Estimated by a model fitted to DFT

ML-HSE06 gives P on In's site next to a vacancy of Ga in InGaZnO4 in P2/m (an ordered alloy) (remark: shallow levels aren't counted) a transition level below conduction band (0/-1) of 1.74 eV.

ML-HSE06 gives the S_O–K_i center in alpha-Al2O3 in R-3c (remark: shallow levels aren't counted) a transition level below conduction band (+2/+1) of 6.77 eV.

ML-estimated HSE06 gives the W_Ga–Ni_i center in monoclinic Ga2O3 (remark: shallow levels aren't counted) a transition level below conduction band (+1/0) of 0.76 eV.

ML-estimated HSE06 predicts that the B_Si–F_C center in 4H-SiC (remark: shallow levels aren't counted) has a transition level below conduction band (+1/0) of 1.24 eV.